Task: estimate the ML-DFT-r2SCAN result for the (001) surface of Ag₆FeZn₇ (space group P2₁/c, No. 14).
Answer: surface energy γ 0.94 J/m^2

Q: What does ML-r²SCAN+rVV10 give for ZnCa₂As₂O₈ (space group P2₁/c, No. 14)?
A: The estimated bandgap is 4.11 eV.

Q: What does ML-r²SCAN with HSE06 band edges give for the point defect Ti_{Ta} in Ta₃Bi₇O₁₈ (space group P1, No. 1) (growth conditions most conducive to defect formation) (remark: further charges may be stable)?
A: The defect formation enthalpy with the Fermi energy at midgap is -0.12 eV.

Q: What does ML-DFT-r2SCAN give for Zr3Pt on amorphous ZrO2 with 7 O/nm² between them (remark: a learned potential made the glass)?
A: The work of separation with slabs frozen at the interface geometry is 3.64 J/m^2.

Task: estimate the ML-DFT-r2SCAN result for AcCa₃SiB₃O₇ (space group P1, No. 1) (temperature: 300).
Answer: directionally averaged lattice thermal conductivity κ_l at 300 K for a monoisotopic composition (Peierls–Boltzmann equation, r2SCAN) 1.79 W/m·K

Task: estimate the ML-DFT-HSE06 result for Ga₆La₄O₁₅ (space group Ima2, No. 46).
Answer: estimated bandgap 4.85 eV

Q: What does ML-DFT-HSE06 give for PtBaIO₆ (space group C2, No. 5)?
A: The estimated bandgap is 2.21 eV.

Task: estimate the ML-r²SCAN+rVV10 result for ScZnCuS₃ (space group R3m, No. 160).
Answer: α_V/3 at 300 K 9.3 10⁻⁶/K

Q: What does ML-r²SCAN with HSE06 band edges give for interstitial H in LaCuTeS (space group P21/c) (remark: further charges may be stable)?
A: The (+/0) charge transition level above the VBM is 0.46 eV.

Task: estimate the ML-DFT-r2SCAN result for the (100) surface of orthorhombic calcium metaplumbate (from the bulk band edges).
Answer: ionisation energy 6.73 eV

Task: estimate the ML-r²SCAN+U result for Mo₄SnBa₃O₁₆ (space group P4̄, No. 81).
Answer: shear elastic modulus 21.9 GPa

Task: estimate the ML-r²SCAN+rVV10 with HSE06 band edges result for the CuZn(110)–Si₃N₄(101̄0) (β-silicon nitride structure) interface.
Answer: electron barrier height 3.57 eV

Task: estimate the ML-r²SCAN, quasi-harmonic to first order result for SnNi₃Mg₂ (space group P6₃/mmc, No. 194).
Answer: mean linear thermal expansion coefficient at 300 K from r2SCAN 13.7 10⁻⁶/K

Task: estimate the ML-DFT-HSE06 result for CuOHBr (space group P2₁2₁2₁, No. 19).
Answer: ε_inf 3.98

Task: estimate the ML-r²SCAN+rVV10 with HSE06 band edges result for NaBr(100) (Fm3̄m) deposited on Bi₄Te₃(101̄4) (R3̄m).
Answer: hole barrier from NaBr into Bi₄Te₃ -2.84 eV

Task: estimate the ML-DFT-HSE06 result for Zr₂N₂Se (space group I4/mmm, No. 139).
Answer: ε_inf 8.4

Task: estimate the ML-r²SCAN+rVV10 result for Al₂AgCsBr₈ (space group P3̄, No. 147).
Answer: m_h* 4.5 m0

Task: estimate the ML-r²SCAN with HSE06's shift result for amorphous 48.5HfO₂–24.7SiO₂–23.7GeO₂–3.1B₂O₃ (mol%) (remark: a learned potential made the glass; this method failed a lab check).
Answer: estimated band gap energy by the Tauc method 5.62 eV

Task: estimate the ML-r²SCAN+U result for CrRh3O6 (space group R3) (remark: without LO-TO splitting).
Answer: highest Γ-point phonon frequency 645 cm⁻¹

Task: estimate the ML-r²SCAN with HSE06 band edges result for the HfPd₃–InAs(100) interface (remark: this method failed a lab check).
Answer: electron barrier height -0.31 eV

Task: estimate the ML-DFT-r2SCAN result for amorphous Si₀.₇₈Zr₀.₂₂O₀.₈N₀.₈ (remark: a learned potential made the glass).
Answer: total dielectric constant (electronic + ionic) 9.6

Task: estimate the ML-DFT-r2SCAN result for Hf2ZnNiW4Au3 (space group Cmcm).
Answer: bulk modulus K 202 GPa

Q: What does ML-DFT-r2SCAN give for Be solute in Al at 750 K?
A: The ΔG_seg at grain boundaries is -0.37 eV.

Q: What does ML-r²SCAN+rVV10 give for amorphous Si₀.₈₁Y₀.₁₂Al₀.₀₇O₀.₇₆₂N₀.₇₆₂ (remark: a learned potential made the glass)?
A: The modulus of elasticity is 154 GPa.

Q: What does ML-r²SCAN on a learned potential's paths give for diffusion of interstitial palladium in Pd₈GeCu₇ (space group P1̄, No. 2) (path: the easiest)?
A: The migration energy is 0.41 eV.

Q: What does ML-r²SCAN+rVV10 give for amorphous 97.4SnO₂–2.6La₂O₃ (mol%) (remark: a learned potential made the glass)?
A: The mass density is 6.54 g/cm³.

Q: What does ML-DFT-HSE06 give for Np₂MgRb₂S₆ (space group C2/m, No. 12)?
A: The ε_inf is 4.53.

Q: What does ML-DFT-r2SCAN give for a dilute Rh solute in Cu (space group Fm-3m)?
A: The solution enthalpy referenced to the pure solute element is 0.00 eV.

Q: What does ML-DFT-r2SCAN give for an amorphous SiO₂/HfO₂ gate stack with 75% Yb–25% Nd oxide dipole layer (remark: a learned potential made the glass; this method failed a lab check; the HfO2 is largely crystalline)?
A: The shift in threshold voltage is -0.349 V.

Task: estimate the ML-r²SCAN with HSE06's shift result for amorphous 48.3TiO₂–39.3GeO₂–12.4Nb₂O₅ (mol%) (remark: a learned potential made the glass; this method failed a lab check).
Answer: estimated band gap energy by the Tauc method 4.31 eV

Q: What does ML-DFT-r2SCAN give for PtAgAu3 (space group C2/c)?
A: The Drude plasma energy ħΩ_p is 6.35 eV.

Q: What does ML-DFT-HSE06 give for the (100) surface of ZnSrPF (space group P4/nmm, No. 129) (from the bulk band edges)?
A: The ionisation energy is 4.09 eV.